Estimates, from a fitted model

ML-estimated enthalpy of formation [eV/at.]
HfIr, -0.98
Cs2Br6S, -1.01
Cu2SiO4, -1.79
AgCl6Cs2La [Fm-3m], -2.19
ScN5O14, -0.68
ZnBr, -0.95
GdNi2H5 [Pbam], -0.36
PrTbO3, -3.80